According to ML-r²SCAN+rVV10, a-Ge-S-Te-Si (33 at.% S, 25 at.% Te and 5 at.% Si, balance Ge) (remark: a learned potential made the glass) has a Young's modulus E of 24.0 GPa.
According to ML-r²SCAN+rVV10, a-Ge-Ga-S (24 at.% Ga and 24 at.% S, balance Ge) (remark: a learned potential made the glass) has a Young's modulus E of 79 GPa.
At the ML-r²SCAN+rVV10 level, amorphous tantalum tellurium titanium oxide (Te/(Ta+Te+Ti) = 0.23, Ti/(Ta+Te+Ti) = 0.18) (remark: a learned potential made the glass) shows a Young's modulus E of 82 GPa.
According to ML-r²SCAN+rVV10, amorphous La96Ti4 oxide (remark: a learned potential made the glass) has a Young's modulus E of 77 GPa.
At the ML-r²SCAN+rVV10 level, a-Ag-Te-La-Se (15 at.% Te, 11 at.% La and 9 at.% Se, balance Ag) (remark: a learned potential made the glass) shows a Young's modulus E of 46.3 GPa.
At the ML-r²SCAN+rVV10 level, amorphous Si17S63Te20 (remark: a learned potential made the glass) shows a Young's modulus E of 13.3 GPa.
At the ML-r²SCAN+rVV10 level, a-HfAlSrON (29.1 at.% Hf, 8.3 at.% Al, 4.2 at.% Sr, 25.7 at.% O and 32.7 at.% N) (remark: a learned potential made the glass) shows a Young's modulus E of 146 GPa.
According to ML-r²SCAN+rVV10, amorphous As12Ge23Si7Te58 (remark: a learned potential made the glass) has a Young's modulus E of 21.7 GPa.
According to ML-r²SCAN+rVV10, amorphous lithium germanium oxide (Li<sub>0.76</sub>Ge<sub>0.24</sub>O<sub>0.86</sub>) (remark: a learned potential made the glass) has a Young's modulus E of 76 GPa.
At the ML-r²SCAN+rVV10 level, amorphous Ir oxynitride with 77% N (remark: a learned potential made the glass) shows a Young's modulus E of 130 GPa.
According to ML-r²SCAN+rVV10, amorphous tin silicon zinc aluminum oxide (Si/(Sn+Si+Zn+Al) = 0.23, Zn/(Sn+Si+Zn+Al) = 0.22, Al/(Sn+Si+Zn+Al) = 0.13) (remark: a learned potential made the glass) has a Young's modulus E of 106 GPa.
According to ML-r²SCAN+rVV10, a-Sb-Se-Ta (32 at.% Se and 26 at.% Ta, balance Sb) (remark: a learned potential made the glass) has a Young's modulus E of 43.6 GPa.
At the ML-r²SCAN+rVV10 level, amorphous zirconium tin hafnium zinc oxide (Sn/(Zr+Sn+Hf+Zn) = 0.31, Hf/(Zr+Sn+Hf+Zn) = 0.15, Zn/(Zr+Sn+Hf+Zn) = 0.14) (remark: a learned potential made the glass) shows a Young's modulus E of 130 GPa.
At the ML-r²SCAN+rVV10 level, amorphous calcium sodium silicon oxide (Na/(Ca+Na+Si) = 0.36, Si/(Ca+Na+Si) = 0.07) (remark: a learned potential made the glass) shows a Young's modulus E of 56 GPa.
At the ML-r²SCAN+rVV10 level, a-S-Ge-Se (34 at.% Ge and 23 at.% Se, balance S) (remark: a learned potential made the glass) shows a Young's modulus E of 16.5 GPa.
At the ML-r²SCAN+rVV10 level, amorphous magnesium aluminum hafnium oxide (Al/(Mg+Al+Hf) = 0.33, Hf/(Mg+Al+Hf) = 0.18) (remark: a learned potential made the glass) shows a Young's modulus E of 138 GPa.
At the ML-r²SCAN+rVV10 level, a-C-W-B (46 at.% W and 7 at.% B, balance C, density 2.538 g/cm³) (remark: a learned potential made the glass) shows a Young's modulus E of 344 GPa.
At the ML-r²SCAN+rVV10 level, amorphous indium tungsten zinc oxide (In<sub>0.79</sub>W<sub>0.14</sub>Zn<sub>0.07</sub>O<sub>1.675</sub>) (remark: a learned potential made the glass) shows a Young's modulus E of 96 GPa.
At the ML-r²SCAN+rVV10 level, amorphous In19Se32Te49 (remark: a learned potential made the glass) shows a Young's modulus E of 22.8 GPa.
According to ML-r²SCAN+rVV10, amorphous As14P18Si68 (remark: a learned potential made the glass) has a Young's modulus E of 77 GPa.
According to ML-r²SCAN+rVV10, amorphous Ge37Se45Ti12S6 (remark: a learned potential made the glass) has a Young's modulus E of 32.6 GPa.
At the ML-r2SCAN level, amorphous Fe70Ta14Ni16 (remark: a learned potential made the glass; the modulus is about 15% above a fully relaxed glass's) shows a Young's modulus E of 149 GPa.
At the ML-r2SCAN level, amorphous Co72B21Zn7 (remark: a learned potential made the glass; the modulus is about 15% above a fully relaxed glass's) shows a Young's modulus E of 170 GPa.
According to ML-r2SCAN, amorphous W-Y alloy (42 at.% Y, balance W) (remark: a learned potential made the glass; the modulus is about 15% above a fully relaxed glass's) has a Young's modulus E of 78 GPa.